Predictions of a model fitted to DFT for possibly hypothetical materials (not first-principles results):

ML-r2SCAN+rVV10 with HSE06 band edges run on Cu (110)/single-layer ZrS3 (remark: this method failed a lab check) finished: barrier height ΦBn = 0.22 eV
ML-r2SCAN+rVV10 with HSE06 band edges run on Pd (100)/single-layer MoSe2 (remark: this method failed a lab check) finished: barrier height ΦBn = 0.99 eV
ML-r2SCAN+rVV10 with HSE06 band edges run on Ni (111)/single-layer α-In2Se3 (tetrahedral In down) (remark: this method failed a lab check) finished: barrier height ΦBn = 0.25 eV
ML-r2SCAN+rVV10 with HSE06 band edges run on monolayer SnSe on Ir(111) (remark: this method failed a lab check) finished: barrier height ΦBn = 0.77 eV
ML-r2SCAN+rVV10 with HSE06 band edges run on Ga (010)/single-layer α-In2Se3 (tetrahedral In down) (remark: this method failed a lab check) finished: barrier height ΦBn = 0.32 eV
ML-r2SCAN+rVV10 with HSE06 band edges run on Ta2Se/single-layer h-BN (remark: this method failed a lab check) finished: barrier height ΦBn = 2.65 eV
ML-r2SCAN+rVV10 with HSE06 band edges run on Co (0001)/single-layer SnSe2 (remark: this method failed a lab check) finished: barrier height ΦBn = 0.12 eV
ML-r2SCAN+rVV10 with HSE06 band edges run on VSe2/single-layer BiOCl (remark: this method failed a lab check) finished: barrier height ΦBn = 0.55 eV
ML-r2SCAN+rVV10 with HSE06 band edges run on Ag (100)/single-layer MoTe2 (remark: this method failed a lab check) finished: barrier height ΦBn = 0.47 eV
ML-r2SCAN+rVV10 with HSE06 band edges run on TiN (100)/single-layer MoS2 (remark: this method failed a lab check) finished: barrier height ΦBn = 0.13 eV
ML-r2SCAN+rVV10 with HSE06 band edges run on Rh (111)/single-layer SnSe2 (remark: this method failed a lab check) finished: barrier height ΦBn = 0.12 eV
ML-r2SCAN+rVV10 with HSE06 band edges run on monolayer MoSi2N4 on NbSe2 (remark: this method failed a lab check) finished: barrier height ΦBn = 1.90 eV
ML-r2SCAN+rVV10 with HSE06 band edges run on Cd (0001)/single-layer Bi2Te3 (remark: this method failed a lab check) finished: barrier height ΦBn = -0.80 eV
ML-r2SCAN+rVV10 with HSE06 band edges run on Os (0001)/single-layer ZrS3 (remark: this method failed a lab check) finished: barrier height ΦBn = 0.14 eV
ML-r2SCAN+rVV10 with HSE06 band edges run on Cr (110)/single-layer SnS (remark: this method failed a lab check) finished: barrier height ΦBn = 0.96 eV
ML-r2SCAN+rVV10 with HSE06 band edges run on TaC (100)/single-layer WSi2N4 (remark: this method failed a lab check) finished: barrier height ΦBn = 0.39 eV